Estimated by a model fitted to DFT

ML-r²SCAN+rVV10 run on R-3m MgAl2Se4(0001) on Fm-3m PbTe(100) finished: work of separation = 0.3 J/m²
ML-r²SCAN+rVV10 run on B2 HoRh(110)/orthorhombic Rb2P3(001) interface (remark: this method failed a lab check: work of separation) finished: work of separation = 0.8 J/m²
ML-r²SCAN+rVV10 run on α-Ge3N4(10-10)/tetragonal CaHCl(001) interface finished: work of separation = 0.3 J/m²
ML-r²SCAN+rVV10 run on monoclinic Nb6C5(11-1)/hexagonal Re(0001) interface finished: work of separation = 4.1 J/m²
ML-r²SCAN+rVV10 run on trigonal PtSe2(0001)/cubic BaS(100) interface (remark: this method failed a lab check: work of separation) finished: work of separation = 0.4 J/m²
ML-r²SCAN+rVV10 run on A15 Nb3Au(100)/cubic TmMg(100) interface finished: work of separation = 3.4 J/m²
ML-r²SCAN+rVV10 run on L12 ThRh3(100)/cubic SrS(100) interface (remark: this method failed a lab check: work of separation) finished: work of separation = 1.7 J/m²
ML-r²SCAN+rVV10 run on Fm-3m ThN(111) on P63/mmc VP(10-10) finished: work of separation = 2.9 J/m²
ML-r²SCAN+rVV10 run on hexagonal AlN(0001)B/hexagonal K3Bi(0001) interface finished: work of separation = 1.9 J/m²
ML-r²SCAN+rVV10 run on Be(0001) on YB-ended YB2(11−21) (aluminium diboride structure) (remark: this method has passed no lab check, and failed one on pairs that react) finished: work of separation = 2.9 J/m²
ML-r²SCAN+rVV10 run on tetragonal Si3Ge(112) [diamond structure (110)]/trigonal Ho2O2Se(01-11) interface finished: work of separation = 1.3 J/m²
ML-r²SCAN+rVV10 run on hcp Tl(10-11)/orthorhombic Pt2Ge3(100) interface finished: work of separation = 1.8 J/m²